Machine-learned estimates follow: all values approximate what the named method would give, and none is a calculation or measurement. Some random noise has been added.

What does surrogate r²SCAN give for the work of adhesion (energy per area to part the interface into relaxed surfaces, leaving the impurity where the energy is lower) of NiAl(110) in contact with Mo2C(111) across an interface containing 11.2 atoms/nm² of nitrogen (remark: not checked against measurements)? 1.83 J/m^2.
The predicted binding energy (positive if they attract) (between neutral defects) for a vanadium dopant on a gallium site complexed with a tellurium dopant on an arsenic site in gallium arsenide (GaAs), using surrogate HSE06, is 0.67 eV.
Estimated minimum segregation energy (interface minus semiconductor interior, at the most favourable site) for a single boron atom replacing Si at the TaB2/Si(001) interface (remark: an idealized interface) (surrogate r²SCAN): -0.6 eV.
Within surrogate r²SCAN, the interfacial work of separation for the La(111)/Hf-terminated HfB2(0001) stack with 1.2e15 atoms/cm² of carbon between the layers (remark: not checked against measurements) comes to 3.7 J/m^2.
In the case of Ti(0001) on Ga-terminated Ti2GaC(0001) with 5.3 atoms of boron per square nanometre trapped beneath the film (remark: not checked against measurements), the relaxed work of adhesion from surrogate r²SCAN is 3.4 J/m^2.
Within surrogate r²SCAN, the relaxed film-substrate work of separation for a film of Nb(110) on Ta2C(01-11) with 4.6 atoms/nm² of fluorine at the interface (remark: not checked against measurements) comes to about 1.66 J/m^2.
The surrogate r²SCAN data give the dopant segregation energy for arsenic on a host lattice site at an interface site in the Pd/Si(001) stack (remark: an idealized interface) as -0.7 eV.
If surrogate HSE06 is used for the Nb-Ta pair (Nb_Ge–Ta_Si) in zinc-blende SiGe (ordered alloy), the resulting pair binding energy (isolated defects minus complex) for neutral defects is about 2.37 eV.
In surrogate r²SCAN, the work of adhesion (energy per area to part the interface into relaxed surfaces, leaving the impurity where the energy is lower) associated with an overlayer of NiAl(110) on ReB2(11-20) with an amount of nitrogen equivalent to 1/2 ML at the buried interface (remark: not checked against measurements) is 2.8 J/m^2.
Property: Eb (neutral pair from neutral constituents, energy cost of separating the pair); system: F on O's site next to In on Sn's site in rutile SnO2 (P42/mnm); surrogate HSE06 value: about 3.0 eV.
The entry for Bi(0001) on NiSi2(110) with 8.2 atoms of titanium per square nanometre where the two meet (remark: this method has passed no lab check, and failed one on pairs that react) records the surrogate r2SCAN+rVV10 interfacial work of separation as 2.07 J/m^2.
Using surrogate r²SCAN, we find that the interface segregation energy for substitutional sulfur on the Ge site at the junction of ZrGe2 and Ge(110) (remark: an idealized interface) is -3.4 eV.
We report the surrogate HSE06 binding energy (positive if they attract) (between neutral defects) for a magnesium-on-silicon substitution next to a zinc-on-germanium substitution in zinc-blende SiGe (ordered alloy) as about 1.07 eV.
For reference, the surrogate HSE06 binding energy Eb (neutral pair from neutral constituents, > 0 is attractive) for substitutional beryllium on the aluminum site neighboring interstitial sodium in wurtzite AlN is about 5.14 eV.
The surrogate HSE06 prediction for the association energy (neutral pair from neutral constituents, isolated defects minus complex) of Hf on Ge's site next to interstitial Al in diamond-cubic Ge (Fd-3m) is 2.8 eV.
We consider polar orthorhombic hafnia-type HfO2(110) covered first with 2.7 atoms/nm² of silicon and then with Ta(110) (remark: this method failed a lab check: a work of adhesion's change between two substrates), for which the surrogate r2SCAN+rVV10 relaxed work of adhesion is 1.6 J/m^2.
